Values estimated by a neural network (not calculations)

At the ML-DFT (r2SCAN) level, the (011) surface plane of ScLiSe (Pnma) shows a specific surface energy of 0.65 J m⁻².